# A fitted model's guesses (not first-principles results)

crystal  symmetry  theory  ε$_1$ at 633 nm
SrNiIrP$_2$  I$\bar{4}$m2  ML-r2SCAN  -2
La2Pd4InGe3  P-4m2  ML-r2SCAN  -4